Machine-learning estimates

[ML-r²SCAN] Ga2GdRh3 [No. 139]: compression modulus = 157 GPa